## tetragonal Ru6Ta5Ti (P4/mmm)
ML-r²SCAN results
shear modulus μ: 82 GPa

## film of orthorhombic Sr3P4 (100) on trigonal SiO2 (01-11)
ML-r2SCAN+rVV10 with HSE06 band edges results
valence band step from SiO2 to Sr3P4: 4.65 eV

## BeI2 (Ibam)
ML-r2SCAN+rVV10 results
CBM effective mass: 0.82 mₑ

## orthorhombic CuTe5 (Cmcm)
ML-rev-vdW-DF2 results
estimated band gap E_g: 0.00 eV

## PNTe (P1), (1-11) surface
ML-BEEF-vdW, on RPBE's structures results
H adsorption energy (BEEF-vdW): -0.31 eV

## V(110) on Ca-ended CaSnO3(010) (orthorhombic perovskite structure)
ML-r2SCAN+rVV10 results
remark: this method failed a lab check
interfacial work of separation: 1.86 J/m^2

## tetragonal Rh6Ga2Zr5Mg5 (I4/mcm)
ML-r²SCAN results
bulk modulus: 115 GPa

## In0.9375Al0.0625As0.9375Sb0.0625/Hg0.125Cd0.875S0.0625Se0.875Te0.0625 on AlAs0.6875Sb0.3125(001)
ML-HSE06 + spin-orbit coupling results
remark: this method failed a lab check
conduction band step from In0.9375Al0.0625As0.9375Sb0.0625 to Hg0.125Cd0.875S0.0625Se0.875Te0.0625: -0.07 eV